trigonal Sr2CaTe3 [P-3m1, No. 164]
functional: ML-r2SCAN+rVV10 and r2SCAN
Fröhlich α (electrons): 1.32

SrIn2SiO3N2 [P212121]
functional: ML-DFT-r2SCAN
Fröhlich α (electrons): 1.65

triclinic Ba2CrO3 [P1, No. 1]
functional: ML-DFT-r2SCAN
Fröhlich α (electrons): 3.15

orthorhombic NiTeO4 [Pbcn, No. 60]
functional: ML-DFT-r2SCAN
Fröhlich α (electrons): 1.08

triclinic SrCuW2O8 [P-1, No. 2]
functional: ML-DFT-r2SCAN
Fröhlich α (electrons): 6.3

monoclinic MgGa2Bi2Pd2O11 [C2, No. 5]
functional: ML-DFT-r2SCAN
Fröhlich α (electrons): 1.94

tetragonal BaPdF4 [I4/mcm, No. 140]
functional: ML-DFT-r2SCAN
Fröhlich α (electrons): 6.6

orthorhombic RbTe3P3 [Pmc21, No. 26]
functional: ML-DFT-r2SCAN
Fröhlich α (electrons): 0.87

Sc2CdSe4 [Fd-3m]
functional: ML-r2SCAN+rVV10 and r2SCAN
Fröhlich α (electrons): 0.72

hexagonal YMgAlBi2S7 [P63, No. 173]
functional: ML-DFT-r2SCAN
Fröhlich α (electrons): 1.88

CsSnSe3 [P-1]
functional: ML-r2SCAN+rVV10 and r2SCAN
Fröhlich α (electrons): 1.77

triclinic Bi7CrSi8O28 [P1, No. 1]
functional: ML-DFT-r2SCAN
Fröhlich α (electrons): 4.7

MgBe3S4 [I4/m]
functional: ML-DFT-r2SCAN
Fröhlich α (electrons): 0.81

HoMoO4Br [C2/m]
functional: ML-DFT-r2SCAN
Fröhlich α (electrons): 3.9

monoclinic Sr3Ca4Bi2Sb4S2 [C2, No. 5]
functional: ML-r2SCAN+rVV10 and r2SCAN
Fröhlich α (electrons): 0.81

rhombohedral CaMn(VO4)3 [R3c, No. 161]
functional: ML-DFT-r2SCAN
Fröhlich α (electrons): 4.3

orthorhombic Li2Sn2O5 [Pbcn, No. 60]
functional: ML-DFT-r2SCAN
Fröhlich α (electrons): 1.68

monoclinic SbS2 [P21, No. 4]
functional: ML-r2SCAN+rVV10 and r2SCAN
Fröhlich α (electrons): 1.09

orthorhombic potassium tetrafluoromanganate(II) (K2MnF4) [Pnma, No. 62]
functional: ML-DFT-r2SCAN
Fröhlich α (electrons): 5.3

BaSr3Ge2 [Pmc21]
functional: ML-DFT-r2SCAN
Fröhlich α (electrons): 0.51

monoclinic zinc pyroarsenate (Zn2As2O7) [C2/c, No. 15]
functional: ML-DFT-r2SCAN
Fröhlich α (electrons): 1.88

monoclinic Na5NbO5 [C2/c, No. 15]
functional: ML-DFT-r2SCAN
Fröhlich α (electrons): 2.53

triclinic Ac2Sc3Bi3S6O6 [P-1, No. 2]
functional: ML-DFT-r2SCAN
Fröhlich α (electrons): 2.28

orthorhombic ruthenium sesquisilicide (Ru2Si3) [Pbcn, No. 60]
functional: ML-DFT-r2SCAN
Fröhlich α (electrons): 0.73